Values estimated by a neural network for possibly hypothetical materials (not simulated directly).

Cs7Zn4InSb3Cl21 (#225) by ML-DFT-r2SCAN → effective hole mass 0.57 m0
H11Se5S5O3F (#1) by ML-r²SCAN+rVV10 → effective hole mass 1.97 m0
Li2CdGeTe2Se2 (#5) by ML-r²SCAN+rVV10 → effective hole mass 0.70 m0
Cs2RbV3F12 (#148) by ML-r²SCAN+U → effective hole mass 28.0 m0
ScBiCd2O6 (#148) by ML-DFT-r2SCAN → effective hole mass 2.83 m0
LaScSe3 (#59) by ML-r²SCAN+rVV10 → effective hole mass 0.50 m0
Cu2InAlSe4 (I-42m) by ML-DFT-r2SCAN → effective hole mass 0.80 m0
Sr3Mo3O8 (C2/m) by ML-r²SCAN+U → effective hole mass 2.47 m0